README: all listed values are machine-learned estimates of what the stated method would give and should not be cited as calculations or measurements. Some random noise has been added.

Using ML-predicted HSE06, we find that the neutral-pair binding energy (positive when the pair is more stable than its separate neutral parts) for a complex of substitutional Hf on the B site and Nb at an interstitial site at nearest-neighbour separation in BAs is about 1.85 eV.
As for the vanadium interstitial directly beside B on the In sublattice in In0.5Ga0.5As, with In and Ga in alternate (001) planes (the real alloy is mostly random), the neutral-pair binding energy with ML-predicted HSE06 comes out at about 0.9 eV.
If you need the pairwise binding energy for the nearest-neighbour pair of a single Ta atom replacing In and O at an interstitial site in crystalline InGaZnO4, with Ga and Zn ordered in rows (remark: all defects neutral), ML-predicted HSE06 gives about 1.98 eV.
ML-predicted HSE06 puts the defect-pair binding energy for the S_i defect immediately neighbouring substitutional Ti on the Zn site in zinc-blende ZnS (remark: all defects neutral) at about 3.01 eV.
For Zr at an interstitial site next to one Zn atom in an interstitial position in cubic BN, the binding energy (drop in energy from two distant neutral defects to one neutral pair) expected from ML-predicted HSE06 is about 0.3 eV.
ML-predicted HSE06 predicts the association energy (energy released on pairing, with all species neutral) for the nearest-neighbour configuration of one Sr atom in place of a host Zn atom and S at an interstitial site in zinc-blende ZnSe to be 1.2 eV.
